ML estimates (not simulated directly)

cubic Cu3TaS4 (110)/tetragonal MoO2 (001) interface by ML-r²SCAN+rVV10 (remark: this method failed a lab check) => work of separation 1.13 J/m²
Ni2HgO3 (No. 36) by ML-r²SCAN+rVV10 => bulk modulus 125 GPa
TmAgKF5 (No. 14) by ML-r2SCAN meta-GGA => shear modulus 21.2 GPa
Cs12Br13 (No. 10) by ML-HSE06 hybrid DFT => estimated band gap 3.24 eV
junction between AlSb0.6875P0.3125 and InAs on a (001) AlSb substrate by ML-HSE06 with spin–orbit coupling (remark: this method failed a lab check) => electron barrier from the first layer into the second -0.97 eV
Ag3Al3Sb2Te2Br2 (P-4m2) by ML-r2SCAN meta-GGA => electronic permittivity by r2SCAN 7.14
tetragonal ZrS (001)/cubic ZnS (110) interface by ML-r²SCAN+rVV10 (remark: this method failed a lab check) => work of separation 0.43 J/m²
Ga2CaSr2As4 (No. 12), 300 K by ML-r²SCAN+rVV10 => isotopically pure lattice thermal conductivity 2.22 W/(m K)
amorphous Al51Sb41Ti8 oxynitride with 36% N by an ML model of a learned potential => density 4.34 g/cm³
Bi (R-3m), dilute Nb solute by ML-r²SCAN+rVV10 => heat of solution from its element 2.59 eV
In2La4O (No. 11) by ML-r2SCAN meta-GGA => bulk modulus 40.8 GPa
junction between BaTiO3 and CaZrO3 on a (001) Sr0.5Pb0.5Zr0.5Sn0.5O3 substrate by an ML model of a dielectric-dependent hybrid with spin–orbit coupling (remark: this method failed a lab check) => electron barrier from the first layer into the second 2.16 eV
orthorhombic PdSi (011) contact to tetragonal Nd2O2Te (103) by ML-r²SCAN+rVV10 with HSE06 band edges (remark: this method failed a lab check; 4f levels left out) => electron barrier 0.85 eV
Cd3Si2GeC2O13 (No. 129), native cadmium interstitial, under the most favorable growth conditions for the defect by ML-r²SCAN with HSE06 band edges (remark: further charges may be stable) => formation energy with Fermi level in mid gap 1.81 eV
Sr9Cu2Zn4O14 (C2/m), Cu on Zn's site by ML-r²SCAN with HSE06 band edges (remark: further charges may be stable) => transition level above valence band (0/-1) 2.33 eV
Au3Cu electrode on amorphous ZrO2 by ML-r2SCAN meta-GGA (remark: a learned potential made the glass; this method failed a lab check) => effective work function 4.61 eV
Al (111)/CaMoO4 (001) interface by ML-r²SCAN+rVV10 with HSE06 band edges => electron barrier 0.44 eV
rock-salt NaH (100)/tetragonal BaAu2O4 (112) interface by ML-r²SCAN+rVV10 (remark: this method failed a lab check) => work of separation 1.42 J/m²
InAsSe3 (No. 31), arsenic-on-selenium antisite defect by ML-HSE06 hybrid DFT (remark: further charges may be stable) => transition level above valence band (+1/0) 0.44 eV
Mn3CdSi2O8 (110) (No. 31) by ML-r²SCAN+U => surface energy 0.94 J/m2
amorphous potassium zirconium oxynitride (Zr/(K+Zr) = 0.09, N/(N+O) = 0.48) by ML-r²SCAN with HSE06's shift (remark: a learned potential made the glass; this method failed a lab check) => estimated Tauc gap 2.30 eV
amorphous N0.52Co0.48 by ML-r2SCAN meta-GGA (remark: a learned potential made the glass) => density 5.83 g/cm³
amorphous Zn0.64Ga0.2In0.16Ox by ML-r²SCAN+rVV10 (remark: a learned potential made the glass) => formation energy -1.69 eV/atom
SnBa2O4 (001) (No. 138), from the bulk band edges by ML-HSE06 hybrid DFT => ionization energy 4.69 eV